Machine-learning estimates for known or invented materials:

Task: estimate the ML model of the study of adsorption in HSE06+D4 (starting from r2SCAN's structures) result for the (110) surface plane of CsCuZnTe2 [I-4m2, #119].
Answer: HSE06+D4 adsorption energy of oxygen 1.70 eV

Q: What does ML-hybrid DFT (HSE06) give for yttrium silicon tantalum oxide glass (Si/(Y+Si+Ta) = 0.4, Ta/(Y+Si+Ta) = 0.13) (remark: a learned potential made the glass)?
A: The predicted gap with tail states is 5.36 eV.

Task: estimate the ML-hybrid DFT (HSE06) result for O7H8Cl3N [P21/c].
Answer: predicted band-gap energy 5.74 eV

Q: What does ML-DD-RSH-CAM give for a copper interstitial defect in PtSi3P2 [P1, #1] (remark: further charges may be stable)?
A: The transition level ε(+/0) measured from the VBM is 0.87 eV.